Rough figures, taken from calculations and perturbed at random

approximate HSE06 predicts that Be on Si's site next to interstitial H in 4H-SiC has a binding energy for Be_Si(-1) + H_i(+1) → Be_Si–H_i(0) of 1.85 eV. approximate HSE06 predicts that a complex of silicon in place of one aluminum atom and the nitrogen vacancy in wurtzite AlN (remark: Si_Al–v_N(+4) may not be converged) has an association energy for Si_Al(+1) + v_N(+3) → Si_Al–v_N(+4) of -1.63 eV. approximate HSE06 gives La on Hf's site next to La on Hf's site in HfO2 [Pca21] (remark: the host may rearrange around La_Hf–La_Hf(+2); the host may rearrange around La_Hf(+1)) an association energy for La_Hf(+1) + La_Hf(+1) → La_Hf–La_Hf(+2) of 0.43 eV. approximate HSE06 gives La occupying one Zr site and one Ti atom in place of a host Zr atom on neighbouring sites in monoclinic ZrO2 [P21/c] a binding energy associated with La_Zr(-1) + Ti_Zr(0) → La_Zr–Ti_Zr(-1) of 0.04 eV. approximate HSE06 predicts that the nearest-neighbour configuration of S substituting for N and substitutional Li on the Ga site in wurtzite GaN has a charge-conserving binding energy for Li_Ga(-1) + S_N(+1) → Li_Ga–S_N(0) of 1.29 eV. approximate HSE06 gives a nearest-neighbor pair of zirconium in place of one aluminum atom and carbon in place of one oxygen atom in α-Al2O3 a binding energy (positive if they attract) (C_O(+2) + Zr_Al(+1) → C_O–Zr_Al(+3)) of -0.74 eV.